Compound & Space group & Theory & Remark & Estimated least direct gap slope with log volume [eV] \\
\hline
KSr$_2$SbS$_5$ & Cmc2$_1$ & ML-r2SCAN+rVV10 & - & 0.67 \\
SnMg$_2$GeP$_4$ & I$\bar{4}$ & ML-r2SCAN+rVV10 & - & -2.39 \\
Sn$_2$Zr$_3$Ge$_3$Se$_6$S$_7$ & P4mm & ML-r2SCAN+rVV10 & - & 2.43 \\
Tl3GaSnO5 & Pna21 & ML-r2SCAN & - & 2.74 \\
LiAg3In4Te8 & P-4 & ML-r2SCAN+rVV10 & - & -2.40 \\
GeZnSe$_2$ & R3m & ML-r2SCAN+rVV10 & - & 0.62 \\
MnNiMo$_2$O$_6$ & C2/c & ML-r2SCAN+U & - & 1.66 \\
Mg$_2$YO$_5$Bi & Pbam & ML-r2SCAN & - & 0.93 \\
Nd3ScIr4S12 & P1 & ML-r2SCAN+rVV10 & 4f levels left out & -0.64 \\
Ca2ZnN2 & I4/mmm & ML-r2SCAN & - & 0.75 \\
Hf$_2$MnS$_6$ & C2/m & ML-r2SCAN+rVV10 & - & 2.18 \\
SnMgAg$_2$Se$_4$ & I$\bar{4}$2m & ML-r2SCAN+rVV10 & - & -1.35 \\
PH4Se6O3 & P21/c & ML-r2SCAN+rVV10 & - & 1.26 \\
Cd$_2$Li$_{14}$O$_9$ & P$\bar{3}$ & ML-r2SCAN & - & -4.07 \\
MnKBr$_3$ & Pnma & ML-r2SCAN+U+rVV10 & - & 1.41 \\
NiTlKF$_6$ & P$\bar{3}$1c & ML-r2SCAN+U & - & 0.47 \\
Sn2Cr2O7 & Fd-3m & ML-r2SCAN & - & -4.73 \\
TeP$_8$S$_3$O$_{20}$ & P4/mbm & ML-r2SCAN+rVV10 & - & -0.58 \\
Ag$_4$ZnAl$_3$YSe$_2$S$_7$ & P1 & ML-r2SCAN & - & -2.59 \\
CdNa$_4$P$_2$ & Cc & ML-r2SCAN+rVV10 & - & -2.08 \\
HgP$_3$H$_6$C$_8$NCl$_2$ & Cm & ML-r2SCAN+rVV10 & - & 1.83 \\
sodium tetrafluoroaurate & Cmcm & ML-r2SCAN & - & 0.60 \\
KBiP4O12 & P2_1 & ML-r2SCAN & - & -2.87 \\
Ti$_3$Bi$_3$Li$_4$O$_{12}$I & P$\bar{4}$3n & ML-r2SCAN & - & -0.60 \\